Estimates, from a fitted model

Columns: ML-estimated elastic constant c33 [GPa]; ML-estimated bulk modulus [GPa]; ML-estimated formation enthalpy [eV/atom]
O11Sb4Sr (P6322, #182) = 291 130 -1.87
HgBr0.8H0.2 (I4/mmm, #139) = 40.8 20 -0.35
Ba0.035Zr0.0336Hf0.0014Al0.93N = 335 190 -1.61
Sc0.5Ga0.5N = 263 170 -1.32
Hf2MgZnO6 = 291 170 -3.29
Ge0.94Mo0.06O2 (P42/mnm, #136) = 541 250 -1.97
Mg0.99Fe0.01H2O2 = 49.3 41 -1.91
Cr3CsO21Te8 = 105 39 -1.48
Ba7H9I5 = 35.5 25 -1.24
H2O2Sr = 35.5 32 -2.01
HoCo2B2In = 269 160 -0.44
B2LuNi2Si = 300 180 -0.61
InKSm2Te5 = 50.0 28 -1.26
Mg0.9Ca0.1O2H2 = 51 42 -1.93
RbGaSe2 = 41.3 24 -1.12